Estimates for ideal, clean interfaces

## rhombohedral PdCoO2(0001) on a tetragonal ZrO2(001) substrate
ML-r2SCAN+rVV10 results
remark: this method failed a lab check: work of separation
ideal work of separation: 2.26 J m-2

## bcc Ta(110) on an orthorhombic HfTe5(021) substrate
ML-r2SCAN+rVV10 results
ideal work of separation: 2.24 J m-2